Update: NbO1.97S0.03 ML-estimated band gap is 1.41 eV.
Update: Mg0.8Zn0.2AlSbSe ML-estimated band gap is 1.87 eV.
Update: DyTb2Na3Te6 ML-estimated band gap is 2.17 eV.
Update: Mn2Ni3Co2P3O13 ML-estimated band gap is 4.27 eV.
Update: Ga1.3Fe0.7O3 ML-estimated band gap is 2.47 eV.
Update: H2Se0.1S0.9 ML-estimated band gap is 3.72 eV.
Update: Pb0.4Ca0.06Ba0.24Sr0.3MoO4 ML-estimated band gap is 3.69 eV.
Update: Cs0.8Rb0.2SbF6 [R-3] ML-estimated band gap is 8.00 eV.